AgPtBr2F4 (space group C2/m); ML-r2SCAN, quasi-harmonic to first order; average linear CTE at room temperature (r2SCAN) 20.7 ppm/°C
Ta$_3$S$_2$B$_2$ (space group R-3m); ML-r2SCAN, quasi-harmonic to first order; average linear CTE at room temperature (r2SCAN) 7.3 ppm/°C
YMo2Ga (space group Cmcm); ML-r2SCAN, quasi-harmonic to first order; average linear CTE at room temperature (r2SCAN) 8.2 ppm/°C
Au$_3$Pt$_2$Ag$_8$Zr$_2$ (space group I-4m2); ML-r2SCAN; average linear thermal expansion coefficient at room temperature 14.6 ppm/°C